Properties predicted by machine learning (not calculations)

formula	space group	case	functional	remark	result
Sc2CuO4	P21/m	-	ML-r2SCAN meta-GGA	-	estimated band gap Eg 1.09 eV
Ba2Sn (10-10) surface	#189	-	ML-r2SCAN meta-GGA	-	surface energy 0.47 J m⁻²
InGa2Se4	Cc	-	ML-r²SCAN+rVV10	-	κL (avg., isotopically pure, 300 K, r2SCAN-BTE) 0.62 W/m·K
TiO2(CO2)	#166	-	ML-HSE06 hybrid DFT	-	estimated band gap Eg 3.72 eV
gold(111) (Fm-3m) on top of Rb2P3(011) (Fmmm)	-	-	ML-r²SCAN+rVV10 with HSE06 band edges	this method failed a lab check	n-type Schottky barrier height 1.01 eV
gallium arsenide–a-Sn0.8Al0.2O1.9 interface	-	-	ML-r²SCAN with hybrid band edges	a learned potential made the glass; this method failed a lab check	band offset CBM(Sn0.8Al0.2O1.9) − CBM(GaAs) -0.90 eV
R-3m CuGaO2(01-12) on Fd-3m Ge(111)	-	-	ML-r²SCAN+rVV10	this method failed a lab check	work of separation W_sep 1.08 J m⁻²
Zn0.63In0.2Ge0.17O1.27 glass	-	-	ML-r2SCAN meta-GGA	a learned potential made the glass	DC dielectric constant 12.7
SbO(PbO4)	#2	-	ML-r2SCAN meta-GGA	without LO-TO splitting	highest Γ-point phonon frequency 842 1/cm
ZnMnGeS4	#62	-	ML-r²SCAN+U	-	hole effective mass mh* 1.82 m_e
silicon–a-Ho2Hf2O7 interface	-	-	ML-r²SCAN with hybrid band edges	a learned potential made the glass; this method failed a lab check; 4f levels left out	band offset CBM(Ho2Hf2O7) − CBM(Si) 1.63 eV
crystalline Zr3TiN4 gate on a-Al2O3, interfacial oxygen 4.5 nm⁻²	-	-	ML-r2SCAN meta-GGA	a learned potential made the glass; this method failed a lab check	gate electrode EWF 4.64 eV
Sr2Ge (001) surface	#62	-	ML-r²SCAN+rVV10	-	ionization energy 2.45 eV
CsSnP3	R-3m	Sn on P's site	ML-DD-RSH-CAM	further charges may be stable	(+/0) donor level above the valence band 0.39 eV
Pb3Mo2O9	#11	-	ML-HSE06 hybrid DFT	-	low-frequency dielectric constant 27.0
Cu2Pd9	#14	-	ML-r2SCAN meta-GGA	-	estimated band gap Eg 0.00 eV
Sr3MgO4	Pm-3m	-	ML-r2SCAN meta-GGA	-	high-frequency dielectric constant ε∞ 3.66
Mo with Pd in solid solution (800 K)	-	-	ML-r2SCAN meta-GGA	-	Gibbs free energy of grain boundary segregation -1.14 eV
Pb2CdO2F2 (10-2) surface	#12	from the bulk band edges	ML-r2SCAN meta-GGA	-	ionization energy 5.55 eV
Mg0.6Si0.4OxNy glass (N/(N+O) = 0.17)	-	-	an ML model of a learned potential	-	specific mass 2.80 g/cm³
Si0.4Ba0.37Zr0.23OxNy glass (N/(N+O) = 0.14)	-	-	ML-r²SCAN+rVV10	a learned potential made the glass	formation energy per atom -3.02 eV/atom
LaCuGeN	P4/nmm	-	ML-r2SCAN meta-GGA	-	resistivity ρ at 300 K 27.6 uOhm cm
Nb5Sn3C	P63/mcm	-	ML-DFT (PBEsol)	-	ΔHf -0.36 eV/atom
Na3In4Pb2S3O6	#160	-	ML-r2SCAN meta-GGA	-	ΔHf -1.39 eV/atom